Estimates, from a fitted model

# ML-estimated band gap [electron volts]; ML-estimated indentation hardness [GPa]
K$_2$LiAs$_3$Se$_6$ = 1.7 0.78
KAs$_{0.8}$Ta$_{0.2}$O$_3$ = 4.4 2.39
HoSI = 3.6 1.68
Ag$_{15}$P$_4$Se$_{16}$Br$_3$ = 2.0 1.10
AlTmSe3 = 2.4 2.82
KNbS$_2$O$_7$ (#63) = 3.7 3.10
Sb$_{1.97}$Tb$_{0.03}$Te$_3$ (#62) = 0.34 0.74
H1.9F0.1 = 12.8 0.52
SrFeCuS3 (Pnma) = 0.9 2.19
GeMg3O = 0.9 6.9
Ba$_2$NaLi$_3$S$_5$ = 2.8 2.10
HMn2O5P = 5.1 4.25
Cu$_2$ZnSn$_{0.7}$Si$_{0.3}$S$_4$ = 1.8 3.46
CuBi(PS$_3$)$_2$ = 1.5 1.91
Tb4SnS4O4 (C2/m) = 2.2 5.3
rubidium orthoborate = 4.1 1.88
In2S2.49Te0.51 = 2.0 1.88
Co$_{0.97}$Ni$_{0.03}$Ta$_2$O$_6$ = 3.3 9.0
SnSe$_{0.9}$I$_{0.1}$ (#62) = 0.9 0.78
Rb4B10Cl4O19 = 6.2 3.09
CuIn$_{0.61}$Al$_{0.39}$S$_2$ = 2.1 3.17
Sc$_2$CdTe$_4$ = 0.8 1.86
Zn$_{0.9}$Hg$_{0.1}$Sc$_2$S$_4$ = 2.0 4.03
C0.2N0.8 = 4.6 1.79
TbGdS$_3$ = 2.1 3.01
Sr$_2$NiAsO$_6$ = 2.7 9.3
CsHoNiSe$_3$ = 1.0 2.15
FeSiP = 0.50 11.4
Li$_{0.7}$La$_{0.3}$TiO$_3$ = 3.4 8.0
Co(SnP)$_3$ = 0.48 4.33
Dy$_{0.16}$Nd$_{1.84}$O$_3$ = 4.9 7.1
Zn0.29Be0.71Se = 3.9 3.55